{"formula": "RbLaEuCl6", "sg": "I4", "xc": "ML-r2SCAN+SOC", "conduction-band spin splitting Δc [meV]": 2.0}
{"formula": "NaNbGa5MoS12", "sg": "F-43m", "xc": "ML-r2SCAN+rVV10", "elastic modulus (E) [GPa]": 63}
{"formula": "P6/mmm TaB2(0001) on P63/mmc Re(0001)", "xc": "ML-r2SCAN+rVV10", "smallest cross-interface atomic separation [Å]": 2.62}
{"formula": "CsNaHgTe2", "sg": "P21/c", "xc": "ML-r2SCAN+rVV10 shifted to the HSE06 gap", "589 nm refractive index": 2.89}